Task: estimate the ML-r2SCAN result for Re3Hf on amorphous HfSiO4 (remark: a learned potential made the glass; this method failed a lab check).
Answer: effective work function 4.09 eV

Task: estimate the ML-r²SCAN+rVV10 with HSE06 band edges result for P42/mnm TaO2(110) on P63/mmc WS2(0001) (remark: this method failed a lab check).
Answer: n-SBH 0.46 eV

Q: What does ML-r²SCAN+rVV10 give for glassy Ge-Te-Se-Si (37 at.% Te, 13 at.% Se and 11 at.% Si, balance Ge) (remark: a learned potential made the glass)?
A: The E_form is 0.01 eV atom⁻¹.

Task: estimate the ML-HSE06 result for La on Ca's site in CaWO4 (I41/a) (remark: further charges may be stable).
Answer: charge-state transition level (+/0) referenced to the VBM 4.70 eV

Q: What does ML-HSE06 give for glassy Se-Ga (37 at.% Ga, balance Se) (remark: a learned potential made the glass)?
A: The predicted bandgap without tail states is 2.44 eV.

Q: What does an ML model of a dielectric-dependent hybrid with spin–orbit coupling give for BiYO3/LaSc0.75Ga0.25O3, pseudomorphic on Ba0.5Pb0.5Zr0.25Sn0.75O3(001) (remark: this method failed a lab check)?
A: The valence band offset (BiYO3 relative to LaGa0.25Sc0.75O3) is 0.91 eV.

Q: What does ML-r²SCAN+rVV10 give for glassy Si:H (30 at.% H, ρ = 2.240 g/cm³) (remark: a learned potential made the glass)?
A: The E is 93 GPa.

Q: What does ML-HSE06 give for CsAgLi2Cl4 (I222)?
A: The predicted electronic band gap is 4.67 eV.

Q: What does ML-r²SCAN with HSE06 band edges give for the Cd(Zn) defect in BeZn2CdS4 (I-42m, No. 121) (at the chemical potential limit most favorable to the defect) (remark: further charges may be stable)?
A: The defect formation enthalpy with the Fermi energy at midgap is 0.09 eV.

Q: What does ML-r²SCAN+rVV10 give for Th2GeN (Pnma, No. 62)?
A: The predicted electronic band gap is 0.00 eV.

Task: estimate the ML-r2SCAN result for W2CuO6 (Immm, No. 71).
Answer: modulus of elasticity in shear 108 GPa

Q: What does ML-r2SCAN give for the (10-11) surface plane of PtPdP (R-3m, No. 166)?
A: The work function is 4.96 eV.

Q: What does ML-HSE06 give for the (001) surface plane of Si3BiO7 (P-1, No. 2) (from the bulk band edges)?
A: The valence band maximum below the vacuum level is 6.05 eV.

Q: What does ML-r²SCAN+rVV10 give for Ac2SeTe2 (Fddd)?
A: The modulus of elasticity in shear is 16.6 GPa.

Task: estimate the ML-r²SCAN+rVV10 result for glassy HfScSiON (28 at.% Hf, 10.4 at.% Sc, 1.6 at.% Si, 30 at.% O and 30 at.% N) (remark: a learned potential made the glass).
Answer: gravimetric density 8.37 g/cc

Task: estimate the ML-r²SCAN with HSE06 band edges result for a vanadium diantimonide contact to germanium (111) (remark: this method failed a lab check).
Answer: n-SBH 0.67 eV

Q: What does ML-HSE06 give for ThNbAgO5 (C2/c, No. 15)?
A: The electronic dielectric constant is 4.02.

Task: estimate the ML-r2SCAN result for Sn16Y16Sr7Ba (P-6m2, No. 187).
Answer: predicted electronic band gap 0.00 eV

Q: What does ML-r²SCAN+rVV10 give for Bi2InCs3 (Fmm2, No. 42)?
A: The hole effective mass m_h* is 1.17 mₑ.

Q: What does ML-RPBE give for the (10-10) surface of PtBr (P63/mmc)?
A: The E_ad of H using RPBE is 0.02 eV.

Task: estimate the ML-r²SCAN+rVV10 and HSE06 result for GdSeI (Pmmn).
Answer: static dielectric constant κ 9.8

Task: estimate the ML model of the study of adsorption in HSE06 (starting from r²SCAN+rVV10's structures) result for the (100) surface of Hf16Mn15Te5 (Fmmm).
Answer: HSE06 adsorption energy of CO -2.49 eV

Task: estimate the ML-r²SCAN+rVV10 result for Sn(SH)2S (Imm2).
Answer: predicted electronic band gap 1.28 eV

Q: What does ML-r²SCAN+U and HSE06 give for Cr2Ti7O17 (P-1)?
A: The electronic dielectric constant is 5.70.

Task: estimate the ML-HSE06 result for interstitial O in Na2ZnSiO4 (Pc) (remark: further charges may be stable).
Answer: charge-state transition level (0/−) referenced to the VBM 3.01 eV

Task: estimate the ML-r2SCAN result for glassy aluminum yttrium lanthanum silicon oxide (Y/(Al+Y+La+Si) = 0.36, La/(Al+Y+La+Si) = 0.21, Si/(Al+Y+La+Si) = 0.06) (remark: a learned potential made the glass).
Answer: E_form -3.47 eV atom⁻¹

Task: estimate the ML-r2SCAN result for glassy silicon boron titanium oxide (Si0.76B0.13Ti0.11O1.935) (remark: a learned potential made the glass).
Answer: E_form -2.92 eV atom⁻¹

Task: estimate the ML-r²SCAN+rVV10 with HSE06 band edges result for barium oxide (100) on top of Pb2OClF (001), fit 2.
Answer: valence band offset (BaO relative to Pb2OClF) 1.98 eV

Q: What does ML-LDA give for the (001) surface of CoRu3 (Cmmm)?
A: The work function is 5.08 eV.

Q: What does ML-r2SCAN give for HfYO3F (C2/m, No. 12)?
A: The hole effective mass m_h* is 3.9 mₑ.

Task: estimate the ML-r2SCAN result for the (100) surface plane of AlHf2Si2 (P4/mbm, No. 127).
Answer: work function 4.27 eV

Task: estimate the ML-r2SCAN result for Mo5N (P6/mmm, No. 191).
Answer: predicted electronic band gap 0.00 eV